Calculated results with some random noise added

[approximate HSE] HfO₂ (hafnium(IV) oxide) in Pca2₁, orthorhombic, (Ti_Hf–v_Hf) defect complex (remark: Ti_Hf–v_Hf can rearrange into a lower defect; v_Hf can rearrange into a lower defect): complex binding energy ((Ti_Hf–v_Hf)²⁻ from Ti_Hf⁰ + v_Hf²⁻, energy cost of separating the pair) = 0.6 eV